Estimates from a network trained on simulations for real and hypothetical materials.

formula  space group  case  method  activation barrier for hopping [eV]
cubic Ba2InPtZn6  #225  V_Ba migration, path: the easiest  ML-r²SCAN on a learned potential's paths  1.18
cubic In3GaAs4  #215  V_In migration, ion charge: 3, path: the easiest  ML-HSE06 on a learned potential's paths  1.65